Estimated by a model fitted to DFT

According to surrogate r2SCAN+rVV10, a Fe3Al2Si4(021)/MgF2(101) junction (remark: this method failed a lab check: work of separation) has a work of separation of 0.63 J/m². At the surrogate r2SCAN+rVV10 level, Fm-3m HfN(100) on Pmn21 Cu2HgSiSe4(010) (remark: this method failed a lab check: work of separation) shows a work of separation of 1.27 J/m². At the surrogate r2SCAN+rVV10 level, a cubic La(111)/InGaO3(0001) junction (remark: this method failed a lab check: work of separation) shows a work of separation of 3.83 J/m². According to surrogate r2SCAN+rVV10, W(110)/Ta3N5(011) (remark: this method failed its lab check) has a work of separation of 2.56 J/m². At the surrogate r2SCAN+rVV10 level, a ZrSiS(001)/ferroelectric orthorhombic ZrO2(110) junction (remark: this method failed a lab check: work of separation) shows a work of separation of 0.51 J/m². At the surrogate r2SCAN+rVV10 level, Pm-3m ZrRh3(110) on Im-3m Ra(100) shows a work of separation of 2.43 J/m². According to surrogate r2SCAN+rVV10, a Ti5Si4(100)/Pt2Ge3(100) junction has a work of separation of 3.53 J/m². At the surrogate r2SCAN+rVV10 level, Ce(111) on TaN(10−11) (ε-TaN structure) (remark: this method has passed no lab check, and failed one on pairs that react) shows a work of separation of 3.51 J/m². At the surrogate r2SCAN+rVV10 level, a B6O(01-12)/cubic PbTiO3(110) junction shows a work of separation of 2.74 J/m². At the surrogate r2SCAN+rVV10 level, an Al(100)/Cs2TeBr6(100) junction (remark: this method failed a lab check: work of separation) shows a work of separation of 0.21 J/m². According to surrogate r2SCAN+rVV10, a cubic C(111)/Mg3Sb2(0001) junction has a work of separation of 2.43 J/m². At the surrogate r2SCAN+rVV10 level, a ScSe(100)/PdAs2(100) junction shows a work of separation of 1.77 J/m². According to surrogate r2SCAN+rVV10, an Au(111)/NaI(110) junction (remark: this method failed a lab check: work of separation) has a work of separation of 0.56 J/m². According to surrogate r2SCAN+rVV10, an YSe(100)/Mo2N(001) junction has a work of separation of 1.92 J/m². According to surrogate r2SCAN+rVV10, an Al(111)/Nd2O2Se(01-11) junction (remark: this method failed a lab check: work of separation) has a work of separation of 0.91 J/m². At the surrogate r2SCAN+rVV10 level, a LaMg2(100)/Rb2Te(110) junction (remark: this method failed a lab check: work of separation) shows a work of separation of 0.54 J/m².